Estimates from a network trained on simulations for materials that may not exist

Sr3InAlO6 (R-3c) / ML-DFT (r2SCAN) / hole polaron binding: 346 meV
Sr2SnAlC (P4/mmm) / ML-DFT (r2SCAN) / elastic constant (C66): 26 GPa